C$_{13}$H$_{11}$CuNO$_6$ [P$\bar{1}$] | ML-r2SCAN+rVV10 | electron band mass 17.1 m_e
Ra$_2$MnSi$_2$O$_7$ [P$\bar{4}$2$_1$m] | ML-r2SCAN+U | electron band mass 0.43 m_e
AgHg$_2$PdF$_8$ [P2/m] | ML-r2SCAN | electron band mass 4.2 m_e
GdTaFeO$_5$ [P4$_2$/m] | ML-r2SCAN | electron band mass 2.68 m_e
CaSc$_2$S$_4$ [P2] | ML-r2SCAN | electron band mass 0.71 m_e
Pb$_3$Te$_2$Cl$_2$ [C2/m] | ML-r2SCAN+rVV10 | electron band mass 0.29 m_e
MgZn$_2$BeTe$_4$ [I$\bar{4}$2m] | ML-r2SCAN+rVV10 | electron band mass 0.28 m_e
PuH2SeBr2Cl6 [P-1] | ML-r2SCAN+rVV10 | electron band mass 33 m_e
C14H10BrNS [P-1] | ML-r2SCAN+rVV10 | electron band mass 5.5 m_e
CsSmTiTe$_4$ [P2$_1$/m] | ML-r2SCAN+rVV10 | electron band mass 1.50 m_e
PClF4 [Cmcm] | ML-r2SCAN+rVV10 | electron band mass 0.85 m_e
AgPbF$_3$ [R3c] | ML-r2SCAN | electron band mass 1.12 m_e
ZnMn$_3$O$_{10}$ [P$\bar{1}$] | ML-r2SCAN+U | electron band mass 14.6 m_e
TmWO$_4$Br [P$\bar{1}$] | ML-r2SCAN | electron band mass 1.65 m_e
K$_2$Zr(CO$_3$)$_2$·4H$_2$O [P2$_1$/c] | ML-r2SCAN+rVV10 | electron band mass 8.1 m_e
KBrF$_6$ [R$\bar{3}$] | ML-r2SCAN | electron band mass 6.7 m_e
AgRhF6 [Cm] | ML-r2SCAN | electron band mass 4.6 m_e
NiAu$_2$F$_6$ [C2/c] | ML-r2SCAN | electron band mass 3.5 m_e
CsBiCl4 [C2/c] | ML-r2SCAN+rVV10 | electron band mass 2.05 m_e
N$_{22}$H$_{17}$P [P2$_1$] | ML-r2SCAN+rVV10 | electron band mass 8.2 m_e
Ag$_2$WCl$_4$F$_2$ [C2/m] | ML-r2SCAN+U+rVV10 | electron band mass 11.8 m_e
Ra$_2$CePtO$_6$ [P6$_3$/mmc] | ML-r2SCAN+U | electron band mass 28 m_e
AgZrSi$_2$O$_7$ [C2] | ML-r2SCAN | electron band mass 8.2 m_e
C$_3$H$_9$GaCl$_2$OSi [P2$_1$/c] | ML-r2SCAN+rVV10 | electron band mass 0.74 m_e